Learned estimates of DFT results

crystal & symmetry & functional & birefringence at long wavelengths \\
\hline
C12H24Cl2FeBr4O18Sr2 & P-1, No. 2 & ML-r2SCAN+rVV10 shifted to the HSE06 gap & 0.149 \\
CsNa2RbI4 & P2/m, No. 10 & ML-r2SCAN+rVV10 shifted to the HSE06 gap & 0.0082 \\
AcCaGeBr & R-3m & ML-r2SCAN+rVV10 shifted to the HSE06 gap & 0.162 \\
BiTlLi2I6 & P-1, No. 2 & ML-r2SCAN shifted to the HSE06 gap + spin-orbit coupling & 0.076 \\
SiGeB18H36C18N2 & P2_1/c, No. 14 & ML-r2SCAN+rVV10 shifted to the HSE06 gap & 0.168 \\
TlAlB2O6 & R-3, No. 148 & ML-r2SCAN shifted to the HSE06 gap & 0.121 \\
Sc2BiCs3Se6 & C2/m, No. 12 & ML-r2SCAN+rVV10 shifted to the HSE06 gap & 0.184 \\
Ba4FeTi2O9 & P321 & ML-r2SCAN+U shifted to the HSE06 gap & 0.060 \\
ZnCu4O8 & R-3m & ML-r2SCAN+U shifted to the HSE06 gap & 0.58 \\
ordered InSe0.5S2.5 & P1, No. 1 & ML-r2SCAN+rVV10 shifted to the HSE06 gap & 0.238 \\
Zn3MnTeP2O11 & P1, No. 1 & ML-r2SCAN shifted to the HSE06 gap & 0.090 \\
PbBi2ZnS6 & R3, No. 146 & ML-r2SCAN shifted to the HSE06 gap + spin-orbit coupling & 0.134 \\
AuTlI3 & P2_1/c, No. 14 & ML-r2SCAN+rVV10 shifted to the HSE06 gap & 0.92 \\
Fe2GaBiS6 & P2_1/m, No. 11 & ML-r2SCAN+rVV10 shifted to the HSE06 gap & 0.32 \\
CrH14Br2NO12 & P31c, No. 159 & ML-r2SCAN+rVV10 shifted to the HSE06 gap & 0.031 \\
In4TlMg3Li2Rb3Cl24 & P312, No. 149 & ML-r2SCAN+rVV10 shifted to the HSE06 gap & 0.0088 \\
MnFe2Zr3P6O24 & P1, No. 1 & ML-r2SCAN+U shifted to the HSE06 gap & 0.0259 \\
Sn2MnSr2O8 & C2/m, No. 12 & ML-r2SCAN+U shifted to the HSE06 gap & 0.106 \\
TiAgCsF6 & P312, No. 149 & ML-r2SCAN shifted to the HSE06 gap & 0.0186 \\
FeK5O2Se & P4/mmm, No. 123 & ML-r2SCAN+rVV10 shifted to the HSE06 gap & 0.070 \\
CrSc4OS6 & Pmn2_1, No. 31 & ML-r2SCAN shifted to the HSE06 gap & 0.148 \\
Zr3YF15 & P-1, No. 2 & ML-r2SCAN shifted to the HSE06 gap + spin-orbit coupling & 0.0210 \\
W3CeK2O12 & R-3m, No. 166 & ML-r2SCAN shifted to the HSE06 gap & 0.073 \\
NiCo3Mg3Lu3SbO15 & Imma, No. 74 & ML-r2SCAN+U shifted to the HSE06 gap & 0.078 \\